Estimates, from a fitted model

ML-estimated Debye temperature [K]
SrMo4As12: 341
Na3Fe2GaSe6: 199
Cu2As3Se6: 188
SrPd2(BS4)2: 230
Ti2AlC0.76N0.24: 699
Sn2PPt: 249
AlCo2B2C (space group I4/mmm): 631
VSe1.4S0.6: 232
Ba2O: 124
Li6Rh2PbF14: 366
YV6Pb6: 294
YP3 (space group Pm-3m): 366
Y7Mo3: 242
Mo0.948Sb0.954Si0.8674Ge0.2306: 421
LiAuO2: 305
Nb1.6Ru0.4: 358
SrPtAl3: 317
Al2Mo3N: 380
MgAg2GeSe4: 191
TlSi: 160
FePt0.73Ni0.27 (space group P4/mmm): 324
Ga4Sb3P: 299
GdNi4.6Cu0.4: 363
TiCrGa4: 368